These calculated values have been blurred a little, so none is exact.

Our approximate HSE06 estimate of the energy difference ΔE when replacing Ga in the fourth GaAs atomic layer, measured from the main interface site for Be in place of Ga or In at the interface of In0.5Ga0.5P on GaAs(001) (1.56×10¹⁴ per cm²) is about 0.03 eV.
Method: approximate HSE06; property: transition level ε(0/1+) measured from the VBM; structure: an aluminum–sodium defect pair (Al$_{Si}$–Na$_{i}$) in alpha-quartz SiO$_2$ (P3$_2$21); value: about 0.43 eV.
Property: E$_b$ (solute–vacancy, positive = attractive); system: migration of the Zr$_{Pt}$–V$_{Pt}$ pair in Pt (Fm$\bar{3}$m, fcc); approximate r2SCAN value: about -0.08 eV.
Next is H as an interstitial at the interface of Si0.5Ge0.5 on Si(110) (1.19×10¹⁴ per cm²) (remark: the alloy is an ordered stand-in), where approximate HSE06 puts the energy of an interstitial in bulk Si$_{0.5}$Ge$_{0.5}$ relative to the main interface site at about 0.05 eV.
The two-dimensional migration barrier ΔE$_m$ in the (0 1 0) plane (upper limit) that approximate r2SCAN assigns to phosphorus hopping between interstitial positions in HfO$_2$ (Pca2$_1$, polar orthorhombic, +5 charge state) is 2.01 eV.
With the approximate HSE06 functional, the pair binding energy (positive means attraction) for Fermi energy at the conduction band edge for Ti on Ga's site next to interstitial H in beta-Ga2O3 (C2/m) works out to 0.2 eV.
Using approximate r2SCAN, we find that the lowest energy found at a separation of 4.27 Å relative to the nearest-neighbor pair (charge state -3) for a carbon–lanthanum defect pair (CO–LaZr) in baddeleyite (ZrO$_2$) is -0.63 eV.
Modelling interfacial As-site Te in the In$_{0.25}$Ga$_{0.75}$As/GaAs(001) heterostructure (1.56 x 10^14 cm^-2) with approximate HSE06, one finds that the segregation energy from bulk GaAs is about -0.10 eV.
The approximate r2SCAN+rVV10 with HSE06 band edges prediction for the conduction band step from GaN to SiO$_2$ of SiO$_2$(101) (I$\bar{4}$2d) deposited on cubic GaN(110) is about 3.1 eV.
Estimated partition energy in In$_{0.5}$Ga$_{0.5}$P relative to GaAs for interstitial Cu at the In$_{0.5}$Ga$_{0.5}$P/GaAs(001) interface (1.56 x 10^14 cm^-2) (approximate HSE06): about -0.3 eV.
